Machine-learning estimates, not calculations

Compound; Space group; Case; Theory; Remark; Result
alpha-quartz SiO2; P3221; As on O's site next to Ge on Si's site; ML-hybrid DFT (HSE06); shallow levels aren't counted; (2+/+) thermodynamic transition level below the conduction band edge 6.36 eV
beta-gallium(III) oxide; -; substitutional zinc on the gallium site next to substitutional sodium on the gallium site (ZnGa–NaGa); estimated hybrid DFT (HSE06); shallow levels aren't counted; (0/-) thermodynamic transition level below the conduction band edge 2.92 eV
2H-molybdenum disulphide; -; substitutional magnesium on the molybdenum site next to substitutional germanium on the molybdenum site (MgMo–GeMo); surrogate hybrid DFT (HSE06); shallow levels aren't counted; (2-/3-) thermodynamic transition level below the conduction band edge 0.24 eV
wurtzite aluminum nitride; -; chromium interstitial next to the chromium interstitial (Cr_i–Cr_i); ML-hybrid DFT (HSE06); shallow levels aren't counted; (4+/3+) thermodynamic transition level below the conduction band edge 4.51 eV
baddeleyite (zirconium dioxide); -; substitutional gallium on the zirconium site next to substitutional iron on the zirconium site (GaZr–FeZr); estimated hybrid DFT (HSE06); shallow levels aren't counted; (0/-) thermodynamic transition level below the conduction band edge 4.08 eV
wurtzite GaN; P63mc; Sb on Ga's site next to Y on Ga's site; ML-hybrid DFT (HSE06); shallow levels aren't counted; (2+/+) thermodynamic transition level below the conduction band edge 0.01 eV
monoclinic HfO2; P21/c; Ba on Hf's site next to Cd on Hf's site; ML-predicted hybrid DFT (HSE06); shallow levels aren't counted; (0/-) thermodynamic transition level below the conduction band edge 4.61 eV
cubic yttria; -; carbon interstitial next to substitutional tungsten on the yttrium site (C_i–W_Y); estimated hybrid DFT (HSE06); shallow levels aren't counted; (5+/3+) thermodynamic transition level below the conduction band edge 4.07 eV
bixbyite indium(III) oxide; -; substitutional silicon on the indium site next to substitutional rhenium on the indium site (SiIn–ReIn); estimated hybrid DFT (HSE06); shallow levels aren't counted; (5+/4+) thermodynamic transition level below the conduction band edge 1.54 eV
BN; F-43m; Fe on B's site next to interstitial Mn; ML-estimated hybrid DFT (HSE06); shallow levels aren't counted; (0/-) thermodynamic transition level below the conduction band edge 0.8 eV
MgO; Fm-3m; Cl on O's site next to interstitial F; surrogate hybrid DFT (HSE06); shallow levels aren't counted; (2+/+) thermodynamic transition level below the conduction band edge 6.15 eV
alpha-Al2O3; R-3c; Ta on Al's site next to Zn on Al's site; surrogate hybrid DFT (HSE06); shallow levels aren't counted; (2+/+) thermodynamic transition level below the conduction band edge 8.02 eV
HfSiO4; I41/amd; Be on Si's site next to interstitial Cl; ML-estimated hybrid DFT (HSE06); shallow levels aren't counted; (0/-) thermodynamic transition level below the conduction band edge 5.41 eV
cubic gallium(III) arsenide; -; substitutional sodium on the gallium site next to gallium on the arsenic site (NaGa–GaAs); ML-hybrid DFT (HSE06); shallow levels aren't counted; (-/2-) thermodynamic transition level below the conduction band edge 0.53 eV
α-quartz germania; -; vacant germanium site next to substitutional titanium on the germanium site (VGe–TiGe); surrogate hybrid DFT (HSE06); shallow levels aren't counted; (2-/4-) thermodynamic transition level below the conduction band edge 0.75 eV
3C-SiC; F-43m; Ca on C's site next to a vacancy of Si; ML-estimated hybrid DFT (HSE06); shallow levels aren't counted; (0/-) thermodynamic transition level below the conduction band edge 0.53 eV